Predictions of a model fitted to DFT.

With ML-r2SCAN with HSE06 band edges, we obtain for Hf2Cu on GaN(10-10) (remark: this method failed a lab check) a φBn of 0.62 eV.